Ca2Ir4GeSi3 (P-4m2) by ML-DFT-r2SCAN -> mean ε2 over 800–2500 nm (interband only, no Drude term) 38.3
Mo2FeLaO8 (C2/c) by ML-r²SCAN+U -> elastic constant C44 32.3 GPa
VScO4 (I4_1/a), point defect H_O by ML-r²SCAN with HSE06 band edges (remark: further charges may be stable) -> transition level ε(+/0) measured down from the CBM 1.56 eV
CH6N2O3 (Pbcn) by ML-DFT-r2SCAN -> phonon contribution to the Helmholtz free energy (T = 1000 K) 40 meV atom⁻¹